Estimated by a model fitted to DFT

At the ML-r²SCAN+rVV10 level, LaRh(001) (Cmcm) on an InGaO3(0001) (P63/mmc) substrate (remark: this method failed a lab check: work of separation) shows a work of separation per unit area of 3.6 J m-2.
At the ML-r²SCAN+rVV10 level, W(110) on Ta-ended TaB2(0001) (aluminium diboride structure) (remark: this method has passed no lab check, and failed one on pairs that react) shows an interface separation energy of 5.9 J m-2.
At the ML-r²SCAN+rVV10 level, Mo3Ga(110) (Pm-3n) on a LaMg(100) (Pm-3m) substrate shows a work of separation per unit area of 3 J m-2.
According to ML-r²SCAN+rVV10, Bi(0001) (R-3m) on an Yb(111) (Fm-3m) substrate has a work of separation per unit area of 1.2 J m-2.
According to ML-r²SCAN+rVV10, the Ni2Si(210)–Al(111) interface (remark: this method has passed no lab check, and failed one on pairs that react) has an interface separation energy of 3 J m-2.
According to ML-r²SCAN+rVV10, LaCuOSe(100) (P4/nmm) on a CuInSe2(110) (I-42d) substrate has a work of separation per unit area of 0.5 J m-2.
According to ML-r²SCAN+rVV10, Yb(110) (Fm-3m) on a Mg2Si(110) (Fm-3m) substrate (remark: this method failed a lab check: work of separation) has a work of separation per unit area of 1.5 J m-2.
According to ML-r²SCAN+rVV10, HoMg(110) (Pm-3m) on a Rb2O(110) (Fm-3m) substrate (remark: this method failed a lab check: work of separation) has a work of separation per unit area of 1.3 J m-2.
According to ML-r²SCAN+rVV10, NaF(100) (Fm-3m) on a HfSe2(0001) (P-3m1) substrate has a work of separation per unit area of 0.3 J m-2.
At the ML-r²SCAN+rVV10 level, DyH2(110) (Fm-3m) on a BaBiO3(111) (C2/m) substrate (remark: this method failed a lab check: work of separation) shows a work of separation per unit area of 3.1 J m-2.
According to ML-r²SCAN+rVV10, YIr2(110) (Fd-3m) on a ZnGeP2(110) (I-42d) substrate (remark: this method failed a lab check: work of separation) has a work of separation per unit area of 3.2 J m-2.
According to ML-r²SCAN+rVV10, the LaGaO3(100)–Cu(001) interface (remark: this method failed a lab check: a work of adhesion's change between two substrates) has an interface separation energy of 1.3 J m-2.